Machine-learning estimates, not calculations

formula & theory & remark & ideal work of separation (W$_{sep}$) [J/m2] \\
\hline
Ti$_{2}$InN(0001)/HfB$_{12}$(111) & estimated r2SCAN+rVV10 & - & 8.59 \\
SrO(100)/BaGeF$_{6}$(10$\bar{1}$0) & estimated r2SCAN+rVV10 & - & 0.4 \\
Fm-3m Al(110) on Pm-3m HoHg(110) & estimated r2SCAN+rVV10 & - & 2.07 \\
MoB$_{2}$(10$\bar{1}$4)/K$_{3}$Sb(0001) & estimated r2SCAN+rVV10 & this method failed a lab check: work of separation & 0.86 \\
In(110)/HoHg(111) & estimated r2SCAN+rVV10 & - & 2.02 \\
YGe$_{3}$(001)/In$_{6}$S$_{7}$(101) & estimated r2SCAN+rVV10 & this method failed a lab check: work of separation & 0.87 \\
P-3m1 MgI2(01-11) on Fm-3m Mg2Sn(110) & estimated r2SCAN+rVV10 & - & 0.29 \\
SrMg$_{2}$As$_{2}$(0001)/CeO$_{2}$(110) & estimated r2SCAN+rVV10 & - & 1.74 \\
AlN(11$\bar{2}$0)/KAgO(101) & estimated r2SCAN+rVV10 & - & 1.06 \\
Pnma BaCO3(001) on R-3 CaSnO3(01-12) & estimated r2SCAN+rVV10 & - & 1.01 \\
TbHg(100)/Au(111) & estimated r2SCAN+rVV10 & - & 3.2 \\
Nb$_{3}$Al$_{2}$C(110)/PtAl(110) & estimated r2SCAN+rVV10 & - & 4.21 \\
Nb$_{2}$C(100)/LaCd(110) & estimated r2SCAN+rVV10 & - & 2.51 \\
P63/mmc Lu(0001) on Pmmn Cu3Sn(001) & estimated r2SCAN+rVV10 & - & 2.87 \\
Ca$_{2}$Ta$_{2}$O$_{7}$(100)/Bi$_{2}$TeO$_{6}$(010) & estimated r2SCAN+rVV10 & - & 1.89 \\
tetragonal copper zinc germanium sulfide (110) on trigonal tellurium(10-10) & estimated r2SCAN+rVV10 & - & 0.37 \\